Machine-learning estimates, not calculations

* α-Al2O3 (space group R-3c), Hf_Al-Sn_Al pair: ML-predicted HSE06 binding energy of the -1 complex 1.24 eV
* HfZrO4 (space group Pc), Cu substituting for Zr paired with Fe at a Zr site, an ordered alloy: ML-estimated HSE06 (remark: shallow levels aren't counted) +2/+1 level relative to the VBM 0.42 eV
* monoclinic ZrO2, As interstitial, q = +3: ML-r2SCAN migration enthalpy 3.07 eV
* wurtzite AlN, Na_Al-N_i complex: ML-estimated HSE06 defect-pair binding energy for Na_Al(0) + N_i(+2) → Na_Al–N_i(+2) 2.62 eV
* zinc-blende GaP, indium atom occupying a gallium site next to strontium on the gallium site: ML-HSE06 fixed-charge binding energy for In_Ga(0) + Sr_Ga(0) → In_Ga–Sr_Ga(0) 0.04 eV
* monoclinic HfO2, Fe at an interstitial site adjacent to a single Ni interstitial: estimated HSE06 (remark: shallow levels aren't counted) transition level above valence band (0/-1) 5.25 eV
* wurtzite ZnO, 1NN complex of Ca at a site normally held by Zn with the I-on-O substitution: ML-HSE06 (remark: shallow levels aren't counted) thermodynamic charge transition level (+2/+1) from the valence band 0.23 eV
* zinc-blende AlAs, W atom occupying an Al site beside In substituting for Al: ML-HSE06 (remark: shallow levels aren't counted) transition level above valence band (+1/0) 1.45 eV
* TiO2 (space group I41/amd), diffusing F interstitials with charge -1, anatase: ML-predicted r2SCAN long-range migration barrier 0.56 eV
* 4H-SiC, first-neighbour pair formed by the Mg-on-Si substitution and Ta substituting for C: ML-predicted HSE06 (remark: shallow levels aren't counted) transition level below conduction band (+2/+1) 2.92 eV
* beta-Si3N4, first-neighbour pair formed by Re substituting for Si and C occupying one N site: ML-predicted HSE06 (remark: shallow levels aren't counted) transition level above valence band (-1/-2) 4.98 eV
* SnO2 (space group P42/mnm), Pt migration by the interstitial mechanism, rutile, charge 0: ML-r2SCAN migration enthalpy 0.83 eV